Estimates for ideal, clean interfaces

ML-predicted r²SCAN+rVV10 gives I4/mmm MoSi2(101) with a Fd-3m LaRu2(110) overlayer an ideal work of separation of 3.83 J/m2.
ML-predicted r²SCAN+rVV10 predicts that P3112 V6C5(0001) with a Cmcm SrSn(010) overlayer has an ideal work of separation of 1.85 J/m2.